Surrogate-model predictions

Within ML-predicted r²SCAN+rVV10, Zn(0001) on LiTaO3(10−10) (lithium niobate structure) (remark: this method failed a lab check: a work of adhesion's change between two substrates) is found to have an interfacial work of separation of 0.55 J m-2.
molybdenum disilicide-type MoSi$_{2}$(110) covered by Y(0001) was studied in ML-predicted r²SCAN+rVV10 (remark: this method has passed no lab check, and failed one on pairs that react), where its interfacial work of separation equals 3.08 J m-2.
Within ML-predicted r²SCAN+rVV10, α-MoB-type MoB(112) covered by Cd(0001) (remark: this method has passed no lab check, and failed one on pairs that react) is found to have an interfacial work of separation of 1.86 J m-2.
P63/mmc Ti2AlC(0001) on P6/mmm LaCu2(0001) was studied in ML-predicted r²SCAN+rVV10, where its interfacial work of separation equals 3.76 J m-2.
cubic V$_{3}$Si(100) on a rutile-type RuO$_{2}$(100) substrate was studied in ML-predicted r²SCAN+rVV10, where its interfacial work of separation equals 5.46 J m-2.
GeO$_{2}$(101) (rutile type) covered by Al(001) was studied in ML-predicted r²SCAN+rVV10 (remark: this method failed a lab check: a work of adhesion's change between two substrates), where its interfacial work of separation equals 2.71 J m-2.
orthorhombic CaTi$_{2}$O$_{4}$(010) on a trigonal SrMg$_{2}$N$_{2}$(0001) substrate was studied in ML-predicted r²SCAN+rVV10 (remark: this method failed a lab check: work of separation), where its interfacial work of separation equals 1.65 J m-2.
Within ML-predicted r²SCAN+rVV10, Sr-terminated orthorhombic perovskite-type SrZrO$_{3}$(010) covered by Pt$_{3}$Sn(111) (remark: this method failed a lab check: a work of adhesion's change between two substrates) is found to have an interfacial work of separation of 1.15 J m-2.
hexagonal Ti$_{2}$AlC(0001) on a tetragonal Ti$_{2}$N(110) substrate was studied in ML-predicted r²SCAN+rVV10, where its interfacial work of separation equals 3.43 J m-2.
Within ML-predicted r²SCAN+rVV10, B2 NdHg(100) on a NaCl-type GdSb(100) substrate is found to have an interfacial work of separation of 1.87 J m-2.
Within ML-predicted r²SCAN+rVV10, F-43m InP(100) on Cmcm SnSe(010) is found to have an interfacial work of separation of 0.55 J m-2.
Within ML-predicted r²SCAN+rVV10, β-Ta$_{2}$N(10$\bar{1}$0) on a D88 Ti$_{5}$Si$_{3}$(10$\bar{1}$0) substrate is found to have an interfacial work of separation of 4.86 J m-2.
Pm-3m SrTl(110) on Pm-3m Ca3BiN(110) was studied in ML-predicted r²SCAN+rVV10 (remark: this method failed a lab check: work of separation), where its interfacial work of separation equals 0.88 J m-2.
tetragonal NbPd$_{3}$(101) on a tetragonal V$_{8}$N(100) substrate was studied in ML-predicted r²SCAN+rVV10, where its interfacial work of separation equals 4.82 J m-2.
tetragonal Ti$_{4}$O$_{5}$(101) on a tetragonal CsN$_{3}$(100) substrate was studied in ML-predicted r²SCAN+rVV10 (remark: this method failed a lab check: work of separation), where its interfacial work of separation equals 1.2 J m-2.
P-3m1 Ti2O(0001) on P63mc InN(10-10) was studied in ML-predicted r²SCAN+rVV10 (remark: this method failed a lab check: work of separation), where its interfacial work of separation equals 4.47 J m-2.